Source of all values: a machine-learned model estimating the named method's output, not calculations or measurements. Some random noise has been added.

System: a vacancy with three Be and one Sb on neighbouring lattice sites in diamond cubic Si (Fd-3m); functional: ML-HSE06; total binding energy (energy released on assembling the neutral cluster from isolated neutral defects): about 6.68 eV.
What does ML-HSE06 give for the attachment energy (one extra neutral interstitial joining a neutral cluster, positive if bound) of the complex formed when chlorine at an interstitial site joins a vacant site bordered by one Mg in substitutional positions in diamond-cubic Ge? 2.7 eV.
Here the pairing energy (isolated defects minus complex) for neutral pair from neutral constituents for the (Cd_Si–Te_Si) defect complex in elemental silicon-I is given by ML-HSE06 as 2.88 eV.
ML-HSE06 trap binding energy (last interstitial only, all species neutral, positive if trapped) for the zirconium interstitial attached to a vacancy with one Zn on neighbouring lattice sites in germanium: 2.89 eV.
What does ML-HSE06 give for the binding energy Eb for neutral defects (isolated defects minus complex) of Al on Ge's site next to C on Si's site in zinc-blende SiGe (F-43m, an ordered alloy)? 0.6 eV.
The predicted binding energy (positive if they attract) (between neutral defects) for the In–Sr complex (In_Si–Sr_Ge) in zinc-blende SiGe (long-range-ordered alloy), using ML-HSE06, is 0.7 eV.
At the ML-HSE06 level, the binding energy (positive if they attract) (between neutral defects) for Sn on Ge's site next to interstitial vanadium in diamond-cubic Ge (Fd-3m) is about 0.15 eV.
With the ML-HSE06 functional, the trap binding energy (last interstitial only, all species neutral, positive if trapped) for the Na_i defect held at a cluster of three Ga substituted next to a vacancy in diamond-cubic Ge (Fd-3m) works out to 1.8 eV.
Modelling scandium at an interstitial site held at a single Ga4V defect in diamond cubic Si with ML-HSE06, one finds that the interstitial binding energy (relative to the existing neutral cluster and a distant neutral interstitial, positive if bound) is 2.35 eV.
Q: What is the ML-HSE06 binding energy (neutral defects, positive = bound) for Bi on Ge's site next to Ni on Ge's site in diamond-cubic Ge (Fd-3m)? A: 1.63 eV.
Modelling a single GeSeV defect in diamond cubic Si with ML-HSE06, one finds that the total neutral-cluster binding energy is 3.2 eV.
In this work, the association energy (neutral defects, positive if bound) for interstitial Ag next to interstitial C in diamond cubic Si (Fd-3m) at the ML-HSE06 level is about 1.1 eV.
In the ML-HSE06 description of germanium containing the hafnium interstitial attached to a cluster of three Mg substituted next to a vacancy, the capture energy (drop in energy on adding one neutral interstitial to the neutral cluster) is 2.66 eV.
ML-HSE06 | Ag on Ge's site next to interstitial Nb in zinc-blende SiGe (F-43m, an ordered alloy) | pairing energy for neutral pair from neutral constituents (positive if bound) | 2.4 eV
If you need the binding energy Eb (neutral pair from neutral constituents, positive if bound) for a defect pair of Li in an interstitial position and H on the Ge site in zinc-blende SiGe (ordered alloy), ML-HSE06 gives 1.6 eV.
